Surrogate-model predictions

Pm-3n Mo3Ge(100) on Pm-3m Sr3SnO(100) by estimated r2SCAN+rVV10 -> work of separation 2.45 J/m²